However they are worded, all statements below give machine-learned estimates of the named method's results, not calculations or measurements. Some random noise has been added.

Our ML-estimated hybrid DFT (HSE06) estimate of the total neutral-cluster binding energy for a cluster of three Te and one N substituted next to a vacancy in diamond cubic Si (Fd-3m) is 11.0 eV.
At the ML-estimated hybrid DFT (HSE06) level, the binding energy (energy released when two neutral defects form a neutral pair) for monolayer WSe2 containing a single H atom replacing Se and a single Sb atom replacing Se as nearest neighbours is about 1.1 eV.
Evaluating the binding energy (positive if they attract) (between neutral defects) for Ca on Sn's site next to Cu on Sn's site in rutile SnO2 (P42/mnm) with ML-estimated hybrid DFT (HSE06) gives about 0.5 eV.
In this work, the binding energy (positive if they attract) (between neutral defects) for P on C's site next to interstitial Zr in 4H-SiC (P63mc) at the ML-estimated hybrid DFT (HSE06) level is about 0.8 eV.
System: the Se-on-Ge substitution placed at the Er3Si5-on-Ge(100) interface (remark: an idealized interface); functional: ML-estimated DFT (r2SCAN); best-site segregation energy: -3.1 eV.
Note on Be on Ge's site next to Br on Si's site in zinc-blende SiGe (F-43m, an ordered alloy): pairing energy for neutral pair from neutral constituents (> 0 is attractive) with ML-estimated hybrid DFT (HSE06) is about 2.4 eV.
At the ML-estimated DFT (r2SCAN) level, the film-substrate work of separation (including relaxation, with the impurity remaining on the surface where it is more stable) for the Bi(0001)/tetragonal zirconia-type ZrO2(101) interface after the addition of 8.1 atoms of F per square nanometre (remark: not checked against measurements) is 0.7 J m-2.
With ML-estimated DFT (r2SCAN), the segregation energy for one Si atom in place of a host Ge atom placed at the Bi-on-Ge(111) interface (remark: an idealized interface) is 0.1 eV.
For a system consisting of a S-on-Si substitution complexed with a Hf interstitial in zinc-blende Si0.5Ge0.5 (ordered alloy structure), the ML-estimated hybrid DFT (HSE06) association energy (neutral pair from neutral constituents, > 0 is attractive) is 1.6 eV.
